Predictions of a model fitted to DFT for real and hypothetical materials.

[ML-r2SCAN+U] Ba3FeBiO (P63/mmc): incompressibility = 35 GPa
[ML-DFT (r2SCAN)] SnMgSr (P-62m, no. 189): incompressibility = 39 GPa
[ML-r2SCAN with hybrid band edges] Hf0.9Al0.1O1.95/InGaAs2 interface (remark: a learned potential made the glass; this method failed a lab check): electron barrier height = 2.9 eV
[ML-DFT (r2SCAN)] Ba2Ag4Sn3Ti (P-4m2): incompressibility = 56 GPa
[ML-r2SCAN+rVV10] cubic ScPd3 (100) deposited on cubic La2O3 (110) (remark: this method failed a lab check): work of separation (WoS) = 1.7 J m⁻²
[ML-DFT (r2SCAN)] LuThIr4 (F-43m), (210) surface: DFT-r2SCAN OH adsorption energy = -2.1 eV
[ML-r2SCAN+rVV10] amorphous scandium silicon gallium oxide (Sc0.66Si0.18Ga0.16O1.59) (remark: a learned potential made the glass): ΔE_form = -3.4 eV/atom
[ML-PBEsol + spin-orbit coupling] CrMnPt2 (P1): electron-phonon resistivity at 300 K = 44 μΩ·cm
[ML-DFT (r2SCAN)] amorphous SiO2/HfO2 with an oxide layer of 50% Ga and 50% Tl (remark: a learned potential made the glass; this method failed a lab check; the HfO2 is largely crystalline): Vt shift = -0.75 V
[ML-hybrid DFT (HSE06)] KNa3Al4Si4O16 (P21): estimated bandgap = 6.3 eV
[ML-r2SCAN+rVV10 with HSE06 band edges] interface between Rh (001) and Si-terminated La2SiO5 (010): barrier height ΦBn = 2.7 eV
[ML-r2SCAN with HSE06's shift] amorphous aluminum magnesium hafnium oxide (Al0.53Mg0.33Hf0.14O1.405) (remark: a learned potential made the glass; this method failed a lab check): estimated E_Tauc = 5.6 eV